Output of a DFT surrogate (not first-principles results)

| formula | theory | interface energy [J/m²] |
|---|---|---|
| indium arsenide (110) covered by yttrium dodecaboride | ML-DFT (r2SCAN) | 1.70 |
| Nb3Se4 on ZnS(110) | ML-DFT (r2SCAN) | 0.77 |
| β-Ga2O3(-201) covered by zirconium diboride | ML-DFT (r2SCAN) | -1.47 |
| c-BN(110) covered by Rh2Ge | ML-DFT (r2SCAN) | 3.80 |
| aluminum arsenide (001) covered by indium | ML-DFT (r2SCAN) | 0.42 |
| zinc telluride (110) covered by YAu | ML-DFT (r2SCAN) | -0.45 |
| Ga2AsSb(001) covered by Pt2Ga3 | ML-DFT (r2SCAN) | 0.70 |
| c-BN(001) covered by BePd | ML-DFT (r2SCAN) | 3.52 |
| gallium phosphide (001) covered by ScAu | ML-DFT (r2SCAN) | -0.08 |
| YCu5 on AlP(001) | ML-DFT (r2SCAN) | 0.34 |
| gallium arsenide (001) covered by YGa6 | ML-DFT (r2SCAN) | 0.13 |
| InGaP2(110) covered by lanthanum monosilicide | ML-DFT (r2SCAN) | -0.74 |
| gallium antimonide (001) covered by Ti5Ge3 | ML-DFT (r2SCAN) | 0.82 |
| Ca on InAlP2(001) | ML-DFT (r2SCAN) | -2.73 |
| germanium(111) covered by La2Ni3 | ML-DFT (r2SCAN) | -1.58 |
| gallium nitride (0001) covered by YCu2 | ML-DFT (r2SCAN) | 0.31 |
| Rh2Sn on 6H-SiC(0001) | ML-DFT (r2SCAN) | 0.75 |
| 4H-SiC(0001) covered by titanium carbide | ML-DFT (r2SCAN) | 1.15 |
| InAlAs2(110) covered by rhenium trioxide | ML-DFT (r2SCAN) | -2.58 |
| NiP3 on Ge(111) | ML-DFT (r2SCAN) | 0.67 |
| beryllium telluride (110) covered by platinum silicide | ML-DFT (r2SCAN) | 1.02 |
| beryllium telluride (001) covered by tantalum digermanide | ML-DFT (r2SCAN) | 1.31 |
| V3Rh on SiGe(001) | ML-DFT (r2SCAN) | 0.58 |
| germanium(110) covered by cobalt distannide | ML-DFT (r2SCAN) | 0.66 |